Note: every value here is a machine-learned estimate of the named method's result; none was calculated or measured. Some random noise has been added.

The segregation energy per atom (most stable interface position minus a position inside the semiconductor) obtained with ML-estimated r2SCAN for the amorphous AlO1.29N0.14/Si(001) heterointerface hosting substitutional B (remark: an idealized interface; a learned potential made the glass) is -0.9 eV.
For the pair binding energy (energy of the isolated neutral defects minus that of the neutral pair) for an interstitial H atom in the first coordination shell of one N atom in an interstitial position in wurtzite BeO, the ML-estimated HSE06 value is 6.03 eV.
In the case of the nearest-neighbour pair of Zn substituting for Ti and interstitial N in TiO2 (P42/mnm), the pairing energy (isolated neutral defects minus neutral pair, positive if bound) from ML-estimated HSE06 is about 2.2 eV.
The table lists the ML-estimated r2SCAN segregation energy for a single S atom replacing Si at the interface of amorphous Y0.8Ta0.2O1.7 on SiGe3(001) (remark: an idealized interface; a learned potential made the glass) as -1.41 eV.
For reference, the ML-estimated r2SCAN interfacial segregation energy (energy at the preferred interface site, taking the semiconductor interior as zero) for the Au interstitial at the CrGe/Si(111) interface (remark: an idealized interface) is -1.5 eV.
At the ML-estimated HSE06 level, the stepwise interstitial binding energy for the Ta_i defect held at the Bi2V cluster in germanium (remark: all defects neutral) is 2.0 eV.
The predicted overall binding energy for a vacant site bordered by two C and two Se in substitutional positions in germanium (remark: all defects neutral), using ML-estimated HSE06, is about 5.19 eV.
The binding energy (drop in energy from two distant neutral defects to one neutral pair) that ML-estimated HSE06 assigns to the S_i defect captured by an empty O lattice site in bixbyite Y2O3 is about 8.0 eV.
Modelling the TiAl(101)/Hf-ended orthorhombic perovskite-type SrHfO3(101) junction incorporating 1/4 ML of O (remark: not checked against measurements) with ML-estimated r2SCAN, one finds that the relaxed work of separation is about 1.2 J/m2.
Our ML-estimated HSE06 estimate of the defect binding energy (pair and separate parts all uncharged, positive means bound) for the product of one Sc atom in an interstitial position falling into a vacancy on the As sublattice in BAs (F-43m) is about 4.19 eV.
System: an interstitial Al atom placed at the CrGe-on-Si(111) interface (remark: an idealized interface); functional: ML-estimated r2SCAN; segregation energy (minimum dopant energy over interface sites minus its energy within the semiconductor): -1.4 eV.
If you need the pairing energy (isolated neutral defects minus neutral pair, positive if bound) for one Sc atom in place of a host Y atom immediately neighbouring one Cl atom in an interstitial position in bixbyite Y2O3, ML-estimated HSE06 gives 1.4 eV.
The ML-estimated HSE06 value of the pair binding energy for BAs (F-43m) containing a single W atom replacing B and one Bi atom in place of a host As atom as nearest neighbours (remark: all defects neutral) is 0.5 eV.
